Estimates only: a machine-learned model predicted what each named method would give, and no value below is a calculation or measurement. Some random noise has been added.

Method: estimated HSE06; property: incremental binding energy (separate cluster and interstitial minus the combined complex, all neutral); structure: a monovacancy with three In substituted in its first shell in diamond-cubic Ge (Fd-3m) after capturing one copper atom in an interstitial position; value: 2.0 eV.
The estimated r2SCAN+rVV10 prediction for the relaxed work of adhesion of VB(101) coated with Au(111), with hydrogen at a coverage of 3/4 ML at the boundary (remark: this method has passed no lab check, and failed one on pairs that react) is 1.42 J/m².
As for the Au(001)/NaF(001) boundary decorated with 1.4e15 oxygen atoms per square centimetre (remark: not checked against measurements), the interfacial work of separation (both surfaces relaxed, impurity retained by the one that binds it more strongly) with estimated r2SCAN comes out at 0.0 J/m².
According to estimated r2SCAN, the relaxed interfacial work of separation for the Au(111)/BaO-terminated BaZrO<sub>3</sub>(001) interface after the addition of 8.0e14 atoms/cm² of fluorine (remark: not checked against measurements) equals about 0.6 J/m².
In the estimated r2SCAN+rVV10 description of the Mg(0001)/Ti-terminated Ti<sub>2</sub>GaC(0001) stack with fluorine at an areal density of 12.3 nm^-2 between the layers (remark: this method has passed no lab check, and failed one on pairs that react), the work of separation (relaxed separated slabs minus the joined interface, per unit area, with the impurity on its preferred side) is 0.3 J/m².
With estimated HSE06, the binding energy of the complex (neutral defects, positive = bound) for a silicon atom occupying a lanthanum lattice site adjacent to the lithium interstitial (Si_La–Liᵢ) in A-La₂O₃ is about -0.7 eV.
For the CuZn(110)/ZrN(001) interface with 5.3 nitrogen atoms per square nanometre (remark: this method has passed no lab check, and failed one on pairs that react), the work of separation (relaxed separated slabs minus the joined interface, per unit area, with the impurity on its preferred side) expected from estimated r2SCAN+rVV10 is 2.3 J/m².
In estimated r2SCAN, the energy of segregation (dopant at the optimal interface site minus dopant in the semiconductor) associated with the TiGe<sub>2</sub> (C54)/Si(111) heterointerface hosting chlorine at an interstitial site (remark: an idealized interface) is -2.00 eV.
The interfacial segregation energy (energy at the preferred interface site, taking the semiconductor interior as zero) that estimated r2SCAN assigns to an interstitial chlorine atom at the Ge(110) face beneath a layer of CaGe (remark: an idealized interface) is -2.36 eV.
Here the binding energy (positive if they attract) (between neutral defects) for a pair made of an interstitial Zr atom and H at the O position in bixbyite indium oxide is given by estimated HSE06 as about 0.3 eV.
We report the estimated HSE06 binding energy (positive if they attract) (between neutral defects) for the complex formed by Nb in an interstitial position and Zn in an interstitial position in zinc-blende SiGe (ordered alloy structure) as about 1.1 eV.
If estimated r2SCAN is used for Cu<sub>3</sub>Au(111)/IrO<sub>2</sub>(101) with magnesium at 1/2 monolayer coverage between film and substrate (remark: not checked against measurements), the resulting work of separation (relaxed, with the impurity staying on whichever surface gives the lower energy) is about 1.03 J/m².
The estimated HSE06 data give the binding energy of the complex (neutral defects, isolated defects minus complex) for a H interstitial paired with a Zn vacancy (H_i–V_Zn) in ZnTe as 3.1 eV.
Estimated relaxed separation work (lower of the values for leaving the impurity on the film or on the substrate) for RuAl(110) on W<sub>2</sub>C(101) with oxygen at 5.9 atoms per nm² between them (remark: this method has passed no lab check, and failed one on pairs that react) (estimated r2SCAN+rVV10): 2.1 J/m².
The estimated HSE06 result for the binding energy for neutral defects (energy cost of separating the pair) of Pd on W's site next to interstitial Cu in 2H-WS2 (P63/mmc) is about 1.51 eV.
